Co₂MnTe₆ [C2/m] by ML-r²SCAN+rVV10, from the Fermi surface -> mean plasma frequency 2.8 eV